Estimates from a network trained on simulations for real and hypothetical materials (not simulated directly):

formula & space group & functional & electron effective mass in the ab plane [m_0] \\
\hline
Cs$_{2}$TaSCl$_{5}$ & I4mm & ML-r2SCAN+rVV10 & 1.7 \\